In place of calculations or measurements, all entries below give a machine-learned model's estimate of what the named method would yield. Some random noise has been added.

The ML-DFT-HSE06 value of the binding energy (positive if they attract) (between neutral defects) for cadmium-site palladium complexed with tellurium-site fluorine (PdCd–FTe) in zinc-blende CdTe (#216) is 0.2 eV.
Density functional theory with ML-DFT-r2SCAN puts the segregation energy (minimum dopant energy over interface sites minus its energy within the semiconductor) for As on the Ge sublattice at the interface of Ge(111) with an overlayer of Pt₃Si (cementite type) (remark: an idealized interface) at -0.99 eV.
The entry for substitutional Sb at the plane of contact between Hf₀.₉Si₀.₁O₁.₄₅N₀.₃₆ and SiGe(001) (remark: an idealized interface; a learned potential made the glass) records the ML-DFT-r2SCAN segregation energy (dopant energy at the best interface site minus that inside the semiconductor) as about -0.36 eV.
ML-DFT-r2SCAN predicts the minimum segregation energy (interface minus semiconductor interior, at the most favourable site) for Ti on SiGe(110) with a single B atom replacing Si at the interface (remark: an idealized interface) to be -1.2 eV.
The predicted binding energy of the complex (positive means attraction) for neutral pair from neutral constituents for the complex formed by an interstitial F atom and O-site Br in rutile germanium dioxide (P4_2/mnm, tetragonal), using ML-DFT-HSE06, is 2.7 eV.
Q: What is the ML-DFT-HSE06 binding energy (positive if they attract) (between neutral defects) for the Cl-La pair (Cl_S–La_W) in 2H-tungsten disulphide? A: 1.8 eV.
